Estimates for ideal, clean interfaces

When cubic Pb(111) covered by cubic MgAg(111) is calculated with surrogate r2SCAN+rVV10, the work of separation W<sub>sep</sub> is 1.47 J m-2.
We ran surrogate r2SCAN+rVV10 on monoclinic Sc<sub>2</sub>Si<sub>2</sub>O<sub>7</sub>(010) covered by orthorhombic MoGe<sub>2</sub>(001) (remark: this method failed a lab check: work of separation) and found that its work of separation W<sub>sep</sub> is 1.32 J m-2.
We ran surrogate r2SCAN+rVV10 on cubic LiF(100) covered by monoclinic Ca<sub>3</sub>WO<sub>6</sub>(001) and found that its work of separation W<sub>sep</sub> is 0.73 J m-2.
When cubic NbO(100) covered by cubic ScAl<sub>3</sub>(111) is calculated with surrogate r2SCAN+rVV10, the work of separation W<sub>sep</sub> is 3.09 J m-2.
We ran surrogate r2SCAN+rVV10 on tetragonal HfSiO<sub>4</sub>(110) covered by cubic Ta(100) (remark: this method failed a lab check: work of separation) and found that its work of separation W<sub>sep</sub> is 1.69 J m-2.
We ran surrogate r2SCAN+rVV10 on the Pt<sub>3</sub>Sn(111)/CoSi<sub>2</sub>(110) interface (remark: this method has passed no lab check, and failed one on pairs that react) and found that its work of separation W<sub>sep</sub> is 3.17 J m-2.
We ran surrogate r2SCAN+rVV10 on the Au(111)/SrMoO<sub>4</sub>(112) interface (remark: this method failed a lab check: a work of adhesion's change between two substrates) and found that its work of separation W<sub>sep</sub> is 0.53 J m-2.
When hexagonal BaAgP(11-20) covered by tetragonal In(101) is calculated with surrogate r2SCAN+rVV10 (remark: this method failed a lab check: work of separation), the work of separation W<sub>sep</sub> is 1.08 J m-2.
We ran surrogate r2SCAN+rVV10 on Imm2 Cu2SnTe3(121) on Fm-3m Pd(100) and found that its work of separation W<sub>sep</sub> is 2.67 J m-2.
We ran surrogate r2SCAN+rVV10 on cubic AlP(111)B covered by trigonal CaI<sub>2</sub>(0001) and found that its work of separation W<sub>sep</sub> is 0.19 J m-2.
We ran surrogate r2SCAN+rVV10 on trigonal Ag<sub>2</sub>F(10-10) covered by cubic YB<sub>6</sub>(110) and found that its work of separation W<sub>sep</sub> is 2.86 J m-2.
When orthorhombic FeSe<sub>2</sub>(001) covered by tetragonal In(001) is calculated with surrogate r2SCAN+rVV10 (remark: this method failed a lab check: work of separation), the work of separation W<sub>sep</sub> is 1.28 J m-2.
We ran surrogate r2SCAN+rVV10 on monoclinic V<sub>2</sub>O<sub>5</sub>(001) covered by tetragonal CuAu(101) (remark: this method failed a lab check: work of separation) and found that its work of separation W<sub>sep</sub> is 0.72 J m-2.
When hexagonal Os(10-11) covered by cubic Ni(110) is calculated with surrogate r2SCAN+rVV10, the work of separation W<sub>sep</sub> is 5.3 J m-2.
When orthorhombic BaCO<sub>3</sub>(101) covered by cubic BaO(100) is calculated with surrogate r2SCAN+rVV10, the work of separation W<sub>sep</sub> is 0.61 J m-2.
We ran surrogate r2SCAN+rVV10 on the Sr(001)/Si-ended CoSi(111) interface (remark: this method has passed no lab check, and failed one on pairs that react) and found that its work of separation W<sub>sep</sub> is 2.28 J m-2.
We ran surrogate r2SCAN+rVV10 on cubic AlP(111)B covered by orthorhombic Ag<sub>2</sub>BaSnS<sub>4</sub>(010) and found that its work of separation W<sub>sep</sub> is 1.46 J m-2.
When monoclinic GdTaO<sub>4</sub>(001) covered by hexagonal Ti<sub>3</sub>AlC<sub>2</sub>(0001) is calculated with surrogate r2SCAN+rVV10 (remark: this method failed a lab check: work of separation), the work of separation W<sub>sep</sub> is 2.56 J m-2.
We ran surrogate r2SCAN+rVV10 on hexagonal NbB<sub>2</sub>(11-20) covered by orthorhombic HfGe<sub>2</sub>(010) and found that its work of separation W<sub>sep</sub> is 3.21 J m-2.
When cubic Na<sub>2</sub>S(110) covered by cubic TiN(100) is calculated with surrogate r2SCAN+rVV10 (remark: this method failed a lab check: work of separation), the work of separation W<sub>sep</sub> is 0.49 J m-2.
We ran surrogate r2SCAN+rVV10 on cubic CaF<sub>2</sub>(111) covered by cubic V<sub>3</sub>Sn(111) (remark: this method failed a lab check: work of separation) and found that its work of separation W<sub>sep</sub> is 1.46 J m-2.
We ran surrogate r2SCAN+rVV10 on trigonal Nd<sub>2</sub>O<sub>2</sub>S(0001) covered by hexagonal Pd<sub>2</sub>Ge(10-10) (remark: this method failed a lab check: work of separation) and found that its work of separation W<sub>sep</sub> is 1.11 J m-2.
When tetragonal SrAu<sub>2</sub>O<sub>4</sub>(110) covered by rhombohedral NiTiO<sub>3</sub>(0001) is calculated with surrogate r2SCAN+rVV10, the work of separation W<sub>sep</sub> is 1.93 J m-2.
We ran surrogate r2SCAN+rVV10 on hexagonal Ti<sub>2</sub>AlC(0001) covered by hexagonal SrPd<sub>5</sub>(11-21) and found that its work of separation W<sub>sep</sub> is 4.31 J m-2.
We ran surrogate r2SCAN+rVV10 on orthorhombic TiSi(001) covered by trigonal Ta<sub>2</sub>C(01-11) and found that its work of separation W<sub>sep</sub> is 3.11 J m-2.
We ran surrogate r2SCAN+rVV10 on hexagonal Li<sub>3</sub>As(10-11) covered by cubic SrTiO<sub>3</sub>(100) and found that its work of separation W<sub>sep</sub> is 1.51 J m-2.
When trigonal La<sub>2</sub>O<sub>3</sub>(0001) covered by tetragonal Pt<sub>2</sub>Si(101) is calculated with surrogate r2SCAN+rVV10 (remark: this method failed a lab check: work of separation), the work of separation W<sub>sep</sub> is 1.13 J m-2.
When Im-3m Mo(110) on I-42m NiSi3P4(102) is calculated with surrogate r2SCAN+rVV10 (remark: this method failed a lab check: work of separation), the work of separation W<sub>sep</sub> is 3.27 J m-2.
When hexagonal PtSn(10-10) covered by orthorhombic ScGe(010) is calculated with surrogate r2SCAN+rVV10, the work of separation W<sub>sep</sub> is 1.93 J m-2.
When tetragonal WO<sub>3</sub>(001) covered by orthorhombic SrBi<sub>2</sub>Ta<sub>2</sub>O<sub>9</sub>(100) is calculated with surrogate r2SCAN+rVV10, the work of separation W<sub>sep</sub> is 1.05 J m-2.
When cubic CaF<sub>2</sub>(110) covered by tetragonal CuGaS<sub>2</sub>(110) is calculated with surrogate r2SCAN+rVV10, the work of separation W<sub>sep</sub> is 0.77 J m-2.
When tetragonal PtS(101) covered by rhombohedral B<sub>6</sub>P(10-11) is calculated with surrogate r2SCAN+rVV10, the work of separation W<sub>sep</sub> is 2.05 J m-2.